Machine-learning estimates, not calculations

Formula; Symmetry; System; Method; Result
diamond cubic Si; Fd-3m; complex of Se substituting for Si and Na at an interstitial site at nearest-neighbour separation; surrogate HSE06; binding energy (positive if they attract) (Se_Si(0) + Na_i(+1) → Se_Si–Na_i(+1)) 0.48 eV
wurtzite AlN; P63mc; complex of selenium at a nitrogen site and an extra, interstitial hydrogen atom; ML-predicted HSE06; binding energy of the neutral pair 3.84 eV
β-Si3N4; -; nearest-neighbor pair of a vacant silicon site and substitutional lanthanum on the silicon sublattice; estimated HSE06; binding energy (positive if they attract) (La_Si(-1) + v_Si(-4) → La_Si–v_Si(-5)) -0.58 eV
diamond; -; molybdenum on the carbon site paired with a fluorine atom at an interstitial site; ML-estimated HSE06; binding energy (positive if they attract) (Mo_C(+2) + F_i(-1) → Mo_C–F_i(+1)) 3.1 eV